Machine-learning estimates, not calculations

formula  space group  system  method  result
β-Ga2O3  -  vacancy of Ga next to interstitial Li  surrogate HSE06  charge-neutral pair binding energy 4.49 eV
bulk 2H-WSe2  -  Si at a W site paired with a W_i interstitial  estimated HSE06  neutral binding energy 3.22 eV
sapphire (Al2O3)  -  first-neighbour pair formed by an extra Co atom between lattice sites and substitutional Li on the Al site  ML-predicted HSE06  binding energy associated with Li_Al(-2) + Co_i(+2) → Li_Al–Co_i(0) 2.52 eV
zinc-blende CdTe  -  1NN complex of Li at an interstitial site with Mg on the Cd sublattice  surrogate HSE06  complex binding energy, Mg_Cd(0) + Li_i(+1) → Mg_Cd–Li_i(+1) 0.02 eV
InGaZnO4  P2/m  Sn_In substitution paired with Zr at a Ga site, an ordered alloy  surrogate HSE06  energy lowering upon pairing, Sn_In(+1) + Zr_Ga(+1) → Sn_In–Zr_Ga(+2) -0.23 eV
α-GaN  -  hafnium in place of one gallium atom next to a vacant gallium site  estimated HSE06  binding energy of the 0 complex 1.04 eV
m-HfO2  -  P on Hf's site next to W on Hf's site  estimated HSE06  charge-neutral pair binding energy 0.4 eV
bixbyite In2O3  -  Ti_In-Ni_i complex  surrogate HSE06  energy released by the reaction Ti_In(+1) + Ni_i(+1) → Ti_In–Ni_i(+2) -0.27 eV
zinc-blende ZnTe  -  extra H atom between lattice sites and one Sc atom in place of a host Zn atom on neighbouring sites  surrogate HSE06  binding energy (Fermi level at mid-gap) 0.73 eV
rhombohedral LaAlO3  R-3c  1NN complex of substitutional K on the La site with a single La atom replacing Al  ML-predicted HSE06  binding energy of the neutral pair 0.78 eV
4H-SiC  -  Cl_Si-Cl_i complex  surrogate HSE06  binding energy (positive if they attract) (Cl_Si(-1) + Cl_i(+1) → Cl_Si–Cl_i(0)) 2.49 eV
Hf0.5Zr0.5O2 in hafnia's polar orthorhombic form, with Hf and Zr in alternate (001) planes  -  first-neighbour pair formed by substitutional Na on the Zr site and the Lu-on-Hf substitution  surrogate HSE06  binding energy of the pair in charge state 0 0.78 eV
quartz-type GeO2  -  Li on Ge's site next to interstitial C  ML-predicted HSE06  binding energy evaluated at mid-gap 5.18 eV
CuAu-I ordered InGaAs2  P-4m2  C on As's site next to interstitial Co, an ordered alloy  surrogate HSE06  binding energy (positive if they attract) (C_As(-1) + Co_i(+1) → C_As–Co_i(0)) 0.53 eV
ceria (CeO2)  Fm-3m  C_Ce-N_i complex  ML-estimated HSE06  binding energy (attraction positive) for C_Ce(0) + N_i(-1) → C_Ce–N_i(-1) 1.89 eV
diamond (C)  -  substitutional B on the C site immediately neighbouring the H_i defect  ML-predicted HSE06  binding energy (positive if they attract) (B_C(-1) + H_i(+1) → B_C–H_i(0)) 2.07 eV
β-Si3N4  -  B on Si's site next to Sn on Si's site  estimated HSE06  binding energy with pair and constituents neutral 0.32 eV
rutile SnO2  -  Hf substituting for Sn with substitutional Al on the Sn site as its nearest neighbour  estimated HSE06  energy lowering upon pairing, Al_Sn(-1) + Hf_Sn(0) → Al_Sn–Hf_Sn(-1) 0.07 eV
CaF2  Fm-3m  first-neighbour pair formed by a single Nb atom replacing Ca and N on the F sublattice  estimated HSE06  equilibrium binding energy at the conduction band's bottom -0.01 eV
2H-WS2  P63/mmc  Mg_W-Ta_W pair  estimated HSE06  neutral binding energy 0.44 eV
wurtzite AlN  P63mc  Li_i-N_i pair  ML-HSE06  binding energy (Fermi level at the valence band's top) -1.07 eV
bixbyite Y2O3  -  Zn_Y-Mn_i complex  ML-estimated HSE06  binding energy of the neutral pair 3.81 eV
A-La2O3  -  Hf_La-P_O complex  estimated HSE06  pair binding energy (Hf_La(+1) + P_O(-1) → Hf_La–P_O(0)) 0.88 eV
hafnon, HfSiO4  -  Ga occupying one Si site and one Be atom in place of a host Si atom on neighbouring sites  ML-estimated HSE06  complex binding energy for total charge -2 -0.08 eV
silicon  -  N_i defect paired with Pd occupying one Si site at nearest-neighbour distance  ML-HSE06  neutral binding energy 1.4 eV
diamond-cubic Ge  -  first-neighbour pair formed by Zn on the Ge sublattice and the Si-on-Ge substitution  surrogate HSE06  binding energy (positive if they attract) (Fermi level at mid-gap) -0.05 eV
α-quartz SiO2  -  1NN complex of one N atom in an interstitial position with F at an interstitial site  ML-HSE06  association energy for F_i(-1) + N_i(+1) → F_i–N_i(0) 2.6 eV
SiGe, ordered as zinc blende (the real alloy is random)  -  B in place of one Ge atom next to In replacing a Ge atom  surrogate HSE06  binding energy (positive if they attract) (between neutral defects) -0.17 eV
zinc-blende InP  -  nearest-neighbor pair of Mg on the In site and La on the In site  surrogate HSE06  neutral-state association energy 0.03 eV
ZB GaAs  -  K_Ga-N_As complex  ML-HSE06  binding energy (positive if they attract) (Fermi level at mid-gap) 1.09 eV
tetragonal SrTiO3  I4/mcm  F on O's site next to S on O's site  estimated HSE06  binding energy (positive if they attract) (F_O(+1) + S_O(+6) → F_O–S_O(+7)) -0.11 eV
m-ZrO2  -  nearest-neighbor pair of interstitial H and substitutional S on the O sublattice  ML-predicted HSE06  binding energy (positive if they attract) (S_O(+2) + H_i(+1) → S_O–H_i(+3)) 0 eV